{"formula": "ML ZrS2 in contact with Ni (100)", "xc": "ML-r2SCAN+rVV10 with HSE06 band edges", "remark": "this method failed a lab check", "n-type SBH [eV]": 0.54}
{"formula": "Bi3Li3Na2Te7", "sg": "P41212, No. 92", "case": "(100) face", "xc": "ML-DFT (r2SCAN)", "ionization potential [eV]": 5.11}
{"formula": "Pd8SbTe2", "sg": "C2/m, No. 12", "xc": "ML-DFT (r2SCAN)", "formation energy per atom [eV/atom]": -0.32}
{"formula": "junction between β-(In0.25Ga0.75)2O3 and β-(Al0.25Ga0.75)2O3 on a (001) β-Al1.5In0.5O3 substrate", "xc": "an ML model of a dielectric-dependent hybrid with spin–orbit coupling", "remark": "this method failed a lab check", "band offset CBM(second layer) − CBM(first layer) [eV]": 0.71}
{"formula": "Sn2Cr2Ca2O9", "sg": "Pbcn, No. 60", "xc": "ML-DFT (r2SCAN)", "effective hole mass [mₑ]": 12.7}
{"formula": "I-42d CuGaSe2(101) on R-3m Al4C3(0001)", "xc": "ML-r2SCAN+rVV10", "remark": "this method failed a lab check", "separation work [J/m2]": 0.52}
{"formula": "Ga4CuNiY2", "sg": "Amm2, No. 38", "xc": "ML-DFT (r2SCAN)", "free-carrier plasma frequency [eV]": 3.44}
{"formula": "junction between Al0.3125Ga0.6875As0.8125P0.1875 and Al0.75Ga0.25As0.125P0.875 on a (001) InP substrate", "xc": "ML-HSE06 with spin–orbit coupling", "remark": "this method failed a lab check", "band offset CBM(second layer) − CBM(first layer) [eV]": -0.22}
{"formula": "HfBe6Si2Ag2O13", "sg": "C2/c, No. 15", "xc": "ML-DFT (r2SCAN)", "shear modulus μ [GPa]": 80}
{"formula": "amorphous Ta53Al26La21 oxide", "xc": "an ML model of a learned potential", "mass per unit volume [g cm⁻³]": 6.09}
{"formula": "GdRh3C", "sg": "Pm-3m", "xc": "ML-DFT (r2SCAN)", "shear modulus μ [GPa]": 76}
{"formula": "Rh2Mn3Te3O18", "sg": "R32, No. 155", "case": "neutral oxygen vacancy defect, O-rich conditions", "xc": "ML-DFT (r2SCAN)", "defect formation enthalpy ΔH_f [eV]": 2.12}
{"formula": "Mg11Zn3Se7S7", "sg": "Ama2", "case": "Mg migration by the vacancy mechanism, charge: 2, path: the easiest", "xc": "ML-r2SCAN+rVV10 on a learned potential's paths", "migration energy [eV]": 0.76}
{"formula": "rhombohedral MgAl2Se4 (0001)/orthorhombic SrGd2O4 (001)", "xc": "ML-r2SCAN+rVV10 with HSE06 band edges", "remark": "4f levels left out", "band offset VBM(film) − VBM(substrate) [eV]": 0.80}
{"formula": "Lu8Cr7N6", "sg": "R3m", "xc": "ML-DFT (r2SCAN)", "formation energy per atom [eV/atom]": -0.97}
{"formula": "RbPaCl6", "sg": "C2/c", "xc": "ML-r2SCAN+U+rVV10", "effective hole mass [mₑ]": 5.5}